# Approximate values from a learned model

ML-r²SCAN gives Zn2FeAsO6 in R3 (at 300 K) an anharmonic phonon linewidth as a percentage of phonon frequency (weighted by heat capacity) of 3.14.

ML-r²SCAN gives Ba3Al2Si3 (barium aluminum silicide) in Cmcm a percentage of solar radiation absorbed by an opaque slab of 55.2 %.

ML-r²SCAN+rVV10 gives Bi3 Ho8 Se1 Te4 in R-3m an absorption cross section per unit volume of a small sphere in water from 400 to 700 nm of 12.9 μm²/μm³.

ML-r²SCAN predicts that Ba5Ta4O15 in P-3m1 has an effective hole mass along the crystallographic c axis of 9.6 mₑ.

ML-r²SCAN gives intermetallic Fe5Pd4Ni3 in I4/mmm a density ρ of 9.6 g/cm³.

ML-r²SCAN+rVV10 predicts that Ag6 Ga1 N2 S1 Sn2 Te5 in Cc has a SOC-corrected cohesive energy of 3.14 eV atom⁻¹.

ML-r²SCAN+rVV10 predicts that Sr3Ce2ZrAs6 (strontium cerium zirconium arsenide) in C2/m has an estimated min. direct gap of 0.69 eV.

ML-r²SCAN gives intermetallic CaCuZn in Cm a DOS at EF of 0.479 per eV per atom.

ML-r²SCAN+rVV10 and r²SCAN predicts that At1 Cl3 Gd2 Hf1 N2 in P-1 has a polaronic binding energy of a hole of 102 meV.

ML-r²SCAN+rVV10 gives FePb2Sb (iron lead antimonide) in P4/nmm an absolute value of the spin polarization at EF of 2.4 %.

ML-r²SCAN+rVV10 and r²SCAN predicts that Al3 Ga2 S20 Sb5 in I41/a has a polaronic binding energy of a conduction electron of 42 meV.

ML-r²SCAN predicts that intermetallic CaPd8Al4 in I4/mmm has an absorption cross section per unit volume of a small sphere in water from 400 to 700 nm of 20.9 μm²/μm³.

ML-r²SCAN predicts that Nb4CuSnC2 (niobium copper tin carbide) in P-6m2 (remark: probably metallic, and in good metals electrons carry most of the heat) has a glass limit of κ_lat of 1.13 W/mK.

ML-r²SCAN gives intermetallic YMgIn2 in Fm-3m a TD of 257 K.

ML-r²SCAN predicts that intermetallic ZrCuZnGa in Pmmm has a reflectivity at 650 nm of 45.0 %.

ML-r²SCAN gives Ta3InB4S2 in P-6m2 a longitudinal wave speed cL of 4.41 km s⁻¹.

ML-r²SCAN+U predicts that CaCu3Fe4O12 (calcium copper iron oxide) in Im-3 has a visible transmittance T_vis at a film thickness of 10 nm of 53.1 %.

ML-r²SCAN gives Ti3Pd3GeCu2 in P-62m a stiffness coefficient c13 of 132 GPa.

ML-r²SCAN gives intermetallic Zr6AuIn in Pm-3 a reflectivity at 650 nm of 70.2 %.

ML-r²SCAN gives a (11-20)-oriented surface of LaYSe3 (lanthanum yttrium selenide) in P63/mmc an estimated surface band gap of 0.90 eV.

ML-HSE06 + SOC gives InxGa1−xAs (x = 0.3125)/In0.125Al0.0625Ga0.8125As0.75P0.25 grown on ZnSe(001) an estimated band gap of the first layer of 0.87 eV.

ML-r²SCAN gives Hf2 Pb1 Pt2 Si2 in Cmmm an absorption cross section per unit volume of a small sphere in water from 700 to 1350 nm of 5.26 μm²/μm³.

ML-r²SCAN predicts that intermetallic Ca2InAu3Ga4 in P-4m2 has a longitudinal wave speed cL of 3.61 km s⁻¹.

ML-r²SCAN predicts that intermetallic Sc2Co3Ni14Rh2 in Cm has a reflectivity at 450 nm of 61.7 %.